Approximate values from a learned model (not simulated directly):

When the interface of indium phosphide with In0.3125Ga0.6875As0.125P0.8125Sb0.0625, (001) orientation, at the in-plane lattice constant of InP is calculated with ML-HSE06 + spin-orbit coupling (remark: this method failed a lab check), the electron barrier from the first layer into the second is 0.1 eV.
When the interface of In0.9375Al0.0625As0.75P0.25 with Zn0.9375Cd0.0625Te, (110) orientation, at the in-plane lattice constant of In0.375Ga0.625As is calculated with ML-HSE06 + spin-orbit coupling (remark: this method failed a lab check), the electron barrier from the first layer into the second is 1.0 eV.
When InAs/In0.25Ga0.75As0.5625Sb0.4375 on GaSb(001) is calculated with ML-HSE06 + spin-orbit coupling (remark: this method failed a lab check), the electron barrier from the first layer into the second is 0.3 eV.
We ran ML-HSE06 + spin-orbit coupling on the interface of Si0.46875Ge0.53125 with In0.6875Al0.3125P, (001) orientation, at the in-plane lattice constant of GaSb (remark: this method failed a lab check) and found that its electron barrier from the first layer into the second is 0.7 eV.
When the interface of GaP0.9375Sb0.0625 with aluminum phosphide, (001) orientation, at the in-plane lattice constant of GaP is calculated with ML-HSE06 + spin-orbit coupling (remark: this method failed a lab check), the electron barrier from the first layer into the second is -0.6 eV.
When the interface of Cd0.5625Mg0.4375Te with indium antimonide, (001) orientation, at the in-plane lattice constant of CdTe is calculated with ML-HSE06 + spin-orbit coupling (remark: this method failed a lab check), the electron barrier from the first layer into the second is -0.8 eV.
When GaN/Mg0.1875Zn0.8125O on GaN(0001) is calculated with ML-HSE06 + spin-orbit coupling (remark: this method failed a lab check), the electron barrier from the first layer into the second is -0.1 eV.
When Al0.625Ga0.375As/In0.1875Al0.8125As on In0.4375Ga0.5625P(001) is calculated with ML-HSE06 + spin-orbit coupling (remark: this method failed a lab check), the electron barrier from the first layer into the second is -0.2 eV.